According to ML-HSEsol, the barium aluminum nitride Ba<sub>3</sub>AlN<sub>3</sub> (P2<sub>1</sub>/c, monoclinic) has a formation energy per atom of -0.78 eV/atom.